hafnium antimonide (Hf2Sb) (No. 62), (1 0 0) face by ML-r²SCAN+rVV10 -> surface energy 1.65 J/m2
WLuO4Cl (No. 129), (0 0 1) face by ML-r2SCAN -> surface energy 0.22 J/m2
plutonium technetium boride (PuTcB4) (No. 55), (1 1 1) face by ML-r2SCAN -> surface energy 2.56 J/m2
thorium ruthenium phosphide (ThRu2P2) (No. 129), (1 0 4) face by ML-r2SCAN -> surface energy 1.52 J/m2